ML estimates for known or invented materials (not first-principles results)

formula; symmetry; functional; mean interband ε2 from 800 to 2500 nm
OsRhSn; P-62m, No. 189; ML-r2SCAN; 39.6
EuPtUO6; P312; ML-r2SCAN; 2.4
Hf4RhCu5; P4/mmm, No. 123; ML-r2SCAN; 37.4
TiAl5MoPt5; Cmmm; ML-r2SCAN; 29.9